# Values estimated by a neural network for materials that may not exist (not simulated directly)

Q: What does ML-r2SCAN with HSE06 band edges give for Zr2Ga/AlGaN2 (0001) (remark: this method failed a lab check)?
A: The Ec − EF at the interface is 0.75 eV.

Q: What does ML-r2SCAN with HSE06 band edges give for TiSi2 on c-BN(110) (remark: this method failed a lab check)?
A: The Ec − EF at the interface is 2.93 eV.

Q: What does ML-r2SCAN with HSE06 band edges give for YAu/aluminum nitride (0001) (remark: this method failed a lab check)?
A: The Ec − EF at the interface is 2.71 eV.

Q: What does ML-r2SCAN with HSE06 band edges give for ScRu/β-Ga2O3 (-201) (remark: this method failed a lab check)?
A: The Ec − EF at the interface is -0.32 eV.

Task: estimate the ML-r2SCAN with HSE06 band edges result for tungsten carbide/silicon (110) (remark: this method failed a lab check).
Answer: Ec − EF at the interface 0.42 eV

Task: estimate the ML-r2SCAN with HSE06 band edges result for TiRh3/aluminum nitride (000-1) (remark: this method failed a lab check).
Answer: Ec − EF at the interface 2.43 eV

Q: What does ML-r2SCAN with HSE06 band edges give for Ta2Co/zinc oxide (10-10) (remark: this method failed a lab check)?
A: The Ec − EF at the interface is -0.27 eV.

Q: What does ML-r2SCAN with HSE06 band edges give for ScCu2Ga on InGaAs2(001) (remark: this method failed a lab check)?
A: The Ec − EF at the interface is -0.36 eV.